A fitted model's guesses for real and hypothetical materials (not first-principles results).

With ML-r²SCAN+rVV10, we obtain for Na(110) on SrO-ended SrTiO3(001) (cubic perovskite structure) (remark: this method failed a lab check) a work of separation of 0.53 J/m². With ML-RPBE, we obtain for a (2 1 0)-oriented surface of orthorhombic FeCoP [No. 62] an adsorption energy of H by RPBE of -0.53 eV. Calculations on the crystalline WZrN₂/a-ZrO₂ interface with ML-r2SCAN (remark: a learned potential made the glass; this method failed a lab check) yield an effective work function of 4.16 eV. With ML-HSE06, we obtain for monoclinic SbIn₃S₆ [No. 11] an estimated band gap of 2.23 eV. With ML-r²SCAN+rVV10, we obtain for tetragonal ordered BeTe₀.₅Se₀.₅ [No. 129] a formation energy of -0.51 eV/atom. Calculations on monoclinic Ca₂Pt₂GaGe₃ [No. 8] with ML-r2SCAN yield a plasma frequency of 4.44 eV. With an ML model of the study of a defect (r²SCAN, against HSE06's band edges), we obtain for Liᵢ in monoclinic ZnP₂ [No. 14] (remark: further charges may be stable) a defect's formation energy in mid-gap, under the growth that favours it of 0.66 eV. With ML-r²SCAN+rVV10, we obtain for a (1 1 0)-oriented surface of tetragonal AlCrO₄F [No. 91] a surface energy of 0.63 J/m2. Calculations on Pt₂Si(100) (I4/mmm) on a NiF₂(100) (P4₂/mnm) substrate with ML-r²SCAN+rVV10 with HSE06 band edges (remark: this method failed a lab check) yield an electron barrier of 2.93 eV. Calculations on the Ni₂Ga₃/InAlAs₂(110) metal-semiconductor junction with ML-r2SCAN yield an interface energy of 1.07 J/m². Calculations on a (1 0 -1)-oriented surface of monoclinic BiGaO [No. 13] with ML-r²SCAN+rVV10 yield a surface energy of 0.45 J/m2. With ML-r2SCAN, we obtain for Mg5Sc2Ga4O8(NO4)4 [C2/m] an estimated band gap of 3.13 eV. Calculations on InGa3P4 [P-43m] with ML-HSE06 yield an electronic permittivity of 9.0. Calculations on orthorhombic NiBi₂O₄ [No. 74] with ML-r²SCAN+U yield a formation energy of -1.19 eV/atom. Calculations on a (11-20)-oriented surface of trigonal MnNi₂Pt₂ [No. 164] with ML-r2SCAN yield a surface energy of 1.83 J/m2. Calculations on the (101) surface of Sc3TaMo4 [I4/mmm] with ML-r2SCAN yield a surface energy of 1.84 J/m2.